A fitted model's guesses for materials that may not exist (not first-principles results).

ML-r²SCAN+rVV10 run on Sb (space group R3̄m), dilute solid solution of manganese finished: solution energy relative to the elemental solute = 0.63 eV